These calculated values have been blurred a little, so none is exact.

Property: binding energy (W_In²⁺ + H_i¹⁺ ⇌ (W_In–H_i)³⁺, energy cost of separating the pair); system: W at the In position next to interstitial H in monoclinic InGaZnO4 (P2/m, an ordered alloy); approximate hybrid DFT (HSE06) value: about -0.9 eV.
The approximate hybrid DFT (HSE06) number for the charge-state transition level (1-/2-) under the CBM of C at the Si position next to the Si vacancy in beta-Si3N4 (P63/m) (remark: the host may rearrange around C_Si–v_Si(-1); the host may rearrange around C_Si–v_Si(-2); C_Si–v_Si can rearrange into a lower defect) is 3.47 eV.
This section concerns the C-on-N substitutional defect at the interface of AlN on (0001)-oriented GaN (2.85×10¹⁴ per cm²), whose impurity segregation energy (interface minus bulk AlN) in approximate hybrid DFT (HSE06) is -0.97 eV.
If approximate hybrid DFT (HSE06) is used for the C self-interstitial next to interstitial H in cubic C (Fd-3m), the resulting binding energy (neutral pair from neutral constituents, energy cost of separating the pair) is about 3.73 eV.
With the approximate r2SCAN+rVV10 functional, the work per unit area to rigidly separate the interface for the Ru(11-20)/single-layer GaS junction works out to about 1.2 J/m².
